Formula  Functional  Remark  Density [g/cm³]
amorphous B66Zr25Co9  ML-r2SCAN  a learned potential made the glass  6.06
amorphous Hf65Fe26Cu9 oxide  ML-r2SCAN+rVV10  a learned potential made the glass  8.42
amorphous Al0.79Pb0.18Si0.03O1.43  ML-r2SCAN+rVV10  a learned potential made the glass  4.35
amorphous Si12Te57Sn31  ML-r2SCAN+rVV10  a learned potential made the glass  5.46
amorphous W/Al-doped SiO2 (6 cation % W and 3 cation % Al)  ML-r2SCAN+rVV10  a learned potential made the glass  2.51
amorphous Al41Si34B25 oxynitride with 43% N  ML-r2SCAN+rVV10  a learned potential made the glass  2.73
amorphous hafnium silicon oxynitride (Si/(Hf+Si) = 0.49, N/(N+O) = 0.47)  ML-r2SCAN+rVV10  a learned potential made the glass  6.66
amorphous Al97Sn3 oxide  ML-r2SCAN+rVV10  a learned potential made the glass  3.37
amorphous In0.81B0.13Se0.06  ML-r2SCAN+rVV10  a learned potential made the glass  6.19
amorphous Sn0.85Zn0.15Ox  ML-r2SCAN+rVV10  a learned potential made the glass  6.49
amorphous Ta0.27Si0.05B0.68  ML-r2SCAN  a learned potential made the glass  9.84
amorphous In0.46Sb0.23Te0.24Se0.07  ML-r2SCAN+rVV10  a learned potential made the glass  6.15